{"compound": "Mg2Sc3TaN6", "space_group": "C2/m", "method": "ML-r2SCAN meta-GGA", "formation enthalpy with spin-orbit coupling [eV per atom]": -1.79}
{"compound": "MnInGePt5Rh", "space_group": "P1", "method": "ML-r2SCAN meta-GGA", "spin polarization at the Fermi level [%]": -2}
{"compound": "Co3RuW12", "space_group": "P-3m1", "method": "ML-r2SCAN meta-GGA", "density [g/cm3]": 17.7}
{"compound": "Zn2GaCuSnTe5", "space_group": "Cc", "method": "ML-r2SCAN meta-GGA", "VB1–VB2 splitting in the spin channel of the VBM [eV]": 0.054}
{"compound": "Ba3SrPo4", "space_group": "P4/mmm", "method": "ML-r2SCAN+rVV10", "energy difference between the first and second conduction bands [eV]": 0.00}
{"compound": "NaY2AgS4O16", "space_group": "P2_1/m", "method": "ML-r2SCAN meta-GGA", "electronic zero-frequency reflectivity R(0)": 0.0576}
{"compound": "SrCoAlGe2", "space_group": "I-4m2", "method": "ML-r2SCAN meta-GGA", "remark": "probably metallic, and in good metals electrons carry most of the heat", "minimal lattice thermal conductivity (k_min) [W/m·K]": 0.86}
{"compound": "Sc5ZnCo6", "space_group": "Immm", "method": "ML-r2SCAN meta-GGA", "reflectivity (633 nm) [%]": 50.3}
{"compound": "BaGaBi2", "space_group": "Cccm", "method": "ML-r2SCAN+rVV10", "reflectivity (450 nm) [%]": 54.6}
{"compound": "AmZn3As3", "space_group": "P6_3/mmc", "method": "ML-r2SCAN meta-GGA", "absorption cross section per unit volume of a small sphere in water from 400 to 700 nm [μm²/μm³]": 6.58}
{"compound": "NaGaSiO4", "space_group": "R3", "system": "neutral O-site vacancy (V_O)", "method": "ML-r2SCAN meta-GGA", "change in net spin moment caused by a single vacancy [Bohr magnetons]": 0.002}
{"compound": "Y3Rh3Ga8", "space_group": "Immm", "method": "ML-r2SCAN meta-GGA", "worst-axis ρ0λ [×10⁻¹⁶ Ω m²]": 28.7}